Machine-learning estimates, not calculations

AlN in P63mc, Ga migration by the vacancy mechanism, wurtzite, on N's site, paired with a vacancy of N, charge +3 by estimated r2SCAN => migration barrier 3.45 eV
CaF2 in Fm-3m, defect pair of a S-for-F substitution and a C-for-F substitution by surrogate HSE06 => binding energy Eb (> 0 is attractive) for (C_F–S_F)^{•} formed from C_F^{•} + S_F^{×} 3.84 eV
alpha-quartz SiO2 in P3_221, defect pair of a Zn-for-Si substitution and a B-for-Si substitution by ML-estimated HSE06 (remark: shallow levels aren't counted) => (1−/2−) defect level above the top of the valence band 3.15 eV
zinc-blende AlAs, diffusion of interstitial Au, charge state -1 by estimated r2SCAN => migration barrier 0.8 eV
anatase TiO2 in I4_1/amd, defect pair of interstitial Cl and a Cl-for-O substitution by ML-estimated HSE06 (remark: shallow levels aren't counted) => (4+/2+) defect level above the top of the valence band 1.06 eV
alpha-SnO in P4/nmm, defect pair of interstitial Fe and a N-for-O substitution by ML-predicted HSE06 => binding energy Eb (> 0 is attractive) for (N_O–Fe_i)^{•} formed from N_O′ + Fe_i^{••} 0.94 eV
cubic BAs, defect pair of interstitial Cl and a vacant As site by ML-estimated HSE06 (remark: shallow levels aren't counted) => (1+/0) defect level above the top of the valence band 0.3 eV
monoclinic ZrO2 in P21/c, Nb on Zr's site next to Sb on Zr's site by ML-estimated HSE06 => binding energy Eb (> 0 is attractive) for (Nb_Zr–Sb_Zr)^{••} formed from Nb_Zr^{•} + Sb_Zr^{•} -0.05 eV
wurtzite ZnO in P6_3mc, defect pair of interstitial N and a Zr-for-Zn substitution by surrogate HSE06 => binding energy Eb (> 0 is attractive) for (Zr_Zn–N_i)^{•} formed from Zr_Zn^{••} + N_i′ 1.81 eV
diamond cubic Si, defect pair of interstitial Co and interstitial Co by ML-HSE06 (remark: shallow levels aren't counted) => (1+/0) defect level below the bottom of the conduction band 0.37 eV
A-type La2O3, defect pair of a W-for-La substitution and a Ge-for-La substitution by surrogate HSE06 (remark: shallow levels aren't counted) => (4+/3+) defect level above the top of the valence band 2.74 eV
alpha-Al2O3 in R-3c, defect pair of a Fe-for-Al substitution and a Cu-for-Al substitution by estimated HSE06 => binding energy Eb (> 0 is attractive) for neutral defects 0.58 eV
bixbyite In2O3 in Ia-3, Al on In's site next to Be on In's site by ML-predicted HSE06 => binding energy Eb (> 0 is attractive) for neutral defects 0.15 eV
monoclinic HfO2, defect pair of interstitial Cu and a Nb-for-Hf substitution by surrogate HSE06 => binding energy Eb (> 0 is attractive) for n-type limit, EF = Ec 0.2 eV
TaC in Fm-3m, K migration by the vacancy mechanism, rock-salt, on Ta's site, paired with a vacancy of Ta by ML-r2SCAN => migration barrier 4.48 eV
BN in P63/mmc, Bi migration by the interstitial mechanism, hexagonal, charge +1 by ML-estimated HSE06 => migration barrier 0.29 eV
zinc-blende Si0.5Ge0.5, defect pair of interstitial Ni and an O-for-Ge substitution, an ordered alloy by surrogate HSE06 => binding energy Eb (> 0 is attractive) for neutral defects 0.98 eV
InGaZnO4 in P2/m, defect pair of interstitial F and a Hf-for-Zn substitution, an ordered alloy by ML-predicted HSE06 => binding energy Eb (> 0 is attractive) for neutral defects 3.12 eV
MgO in Fm-3m, N on O's site next to P on O's site by ML-HSE06 => binding energy Eb (> 0 is attractive) for (N_O–P_O)′′ formed from N_O′ + P_O′ -0.26 eV
4H-SiC in P6_3mc, defect pair of a Mg-for-C substitution and an Al-for-C substitution by ML-predicted HSE06 => binding energy Eb (> 0 is attractive) for (Al_C–Mg_C)′ formed from Al_C′ + Mg_C^{×} 1.15 eV
rutile SnO2 in P42/mnm, Zn on Sn's site next to interstitial Be by surrogate HSE06 (remark: shallow levels aren't counted) => (2+/1+) defect level above the top of the valence band 0.01 eV
wurtzite GaN in P63mc, B on Ga's site next to interstitial Ni by ML-predicted HSE06 (remark: shallow levels aren't counted) => (1+/0) defect level above the top of the valence band 1.93 eV
monoclinic Ga2O3, defect pair of a W-for-Ga substitution and a Hf-for-Ga substitution by surrogate HSE06 => binding energy Eb (> 0 is attractive) for (Hf_Ga–W_Ga)^{•} formed from Hf_Ga^{•} + W_Ga^{×} 0.07 eV
Si2N2O in Cmc2_1, defect pair of a Ga-for-N substitution and a Cl-for-N substitution by ML-estimated HSE06 (remark: shallow levels aren't counted) => (1+/0) defect level above the top of the valence band 3.49 eV